Estimates for ideal, clean interfaces

P63mc ZnS(10-10) [4H polytype] on P6/mmm Li3N(11-20) by surrogate r2SCAN+rVV10 → work of separation W_sep 1.54 J m⁻²
cubic ZnS(110) on Na2Te(110) by surrogate r2SCAN+rVV10 → work of separation W_sep 0.66 J m⁻²
MgAg(111) on HoHg(111) by surrogate r2SCAN+rVV10 → work of separation W_sep 2.12 J m⁻²
TaB2(0001) on LaZn(100) by surrogate r2SCAN+rVV10 → work of separation W_sep 3.69 J m⁻²
NdCd(111) on Ge(100) by surrogate r2SCAN+rVV10 (remark: this method failed a lab check: work of separation) → work of separation W_sep 2.51 J m⁻²
Sb2S3(101) on PtO2(100) by surrogate r2SCAN+rVV10 → work of separation W_sep 1.22 J m⁻²
Pm-3m YbIn(111) on Pm-3m LuMg(100) by surrogate r2SCAN+rVV10 → work of separation W_sep 2.31 J m⁻²
I4/mmm In(101) on I-42d CuAlSe2(103) by surrogate r2SCAN+rVV10 (remark: this method failed a lab check: work of separation) → work of separation W_sep 0.74 J m⁻²
W5Si3(100) on Sr2Si(100) by surrogate r2SCAN+rVV10 (remark: this method failed a lab check: work of separation) → work of separation W_sep 2.17 J m⁻²
Sr(001) deposited on LaAlO3(10−14) by surrogate r2SCAN+rVV10 (remark: this method failed a lab check: a work of adhesion's change between two substrates) → work of separation W_sep 0.99 J m⁻²
TaN(10-11) [P-62m] on CdGeAs2(100) by surrogate r2SCAN+rVV10 (remark: this method failed a lab check: work of separation) → work of separation W_sep 1.59 J m⁻²
P4/mmm CuAu(001) on P21/c TaON(11-1) by surrogate r2SCAN+rVV10 (remark: this method failed a lab check: work of separation) → work of separation W_sep 2.01 J m⁻²
HoMg(100) on TiSi2(010) [Cmcm] by surrogate r2SCAN+rVV10 → work of separation W_sep 3.2 J m⁻²
P-43m Cu3TaS4(100) on I41/a SrZnF4(001) by surrogate r2SCAN+rVV10 → work of separation W_sep 0.67 J m⁻²
P63/mmc AuSn(10-11) on P4/mmm CuAu(110) by surrogate r2SCAN+rVV10 → work of separation W_sep 1.97 J m⁻²
R-3m Bi(0001) on P63/mmc Hf3Al3C5(0001) by surrogate r2SCAN+rVV10 → work of separation W_sep 1.24 J m⁻²
Pm-3m LuMg(100) on R-3m BaTiF6(10-10) by surrogate r2SCAN+rVV10 (remark: this method failed a lab check: work of separation) → work of separation W_sep 1.73 J m⁻²
RbDyO2(10-11) on AlGaAs2(100) [zincblende (110)] by surrogate r2SCAN+rVV10 → work of separation W_sep 1.13 J m⁻²
Er(0001) on trigonal La2O3(0001) by surrogate r2SCAN+rVV10 (remark: this method failed a lab check: work of separation) → work of separation W_sep 1.65 J m⁻²
KErS2(0001) on Rb2TeCl6(111) by surrogate r2SCAN+rVV10 → work of separation W_sep 0.32 J m⁻²
YZn(110) on HfSi(210) by surrogate r2SCAN+rVV10 → work of separation W_sep 2.51 J m⁻²
SrTl(110) on V2C(010) by surrogate r2SCAN+rVV10 → work of separation W_sep 2.4 J m⁻²
tetragonal HfO2(101) on Pr2O2Se(0001) by surrogate r2SCAN+rVV10 → work of separation W_sep 1.61 J m⁻²
tetragonal YSi2(103) on Sr2Ge(010) by surrogate r2SCAN+rVV10 (remark: this method failed a lab check: work of separation) → work of separation W_sep 1.34 J m⁻²
Fe(110) on CaMoO4(112) by surrogate r2SCAN+rVV10 (remark: this method failed a lab check: work of separation) → work of separation W_sep 1.18 J m⁻²
CoGa3(001) on TiGe2(010) by surrogate r2SCAN+rVV10 → work of separation W_sep 2.67 J m⁻²
P4mm PbTiO3(100) on I-42m Cu2CdSnS4(001) by surrogate r2SCAN+rVV10 → work of separation W_sep 0.84 J m⁻²
CaZn2As2(10-11) on Cu2MgSiSe4(010) by surrogate r2SCAN+rVV10 → work of separation W_sep 0.47 J m⁻²
ZrB12(111) on trigonal La2O3(0001) by surrogate r2SCAN+rVV10 (remark: this method failed a lab check: work of separation) → work of separation W_sep 1.92 J m⁻²
CuAu(101) deposited on KCl(110) by surrogate r2SCAN+rVV10 (remark: this method failed a lab check: a work of adhesion's change between two substrates) → work of separation W_sep 0.49 J m⁻²
WSi2(001) on Rb2ZnCl4(001) by surrogate r2SCAN+rVV10 (remark: this method failed a lab check: work of separation) → work of separation W_sep 0.4 J m⁻²
I4/m Ta4N5(001) on Pm-3m MgAg(100) by surrogate r2SCAN+rVV10 → work of separation W_sep 1.74 J m⁻²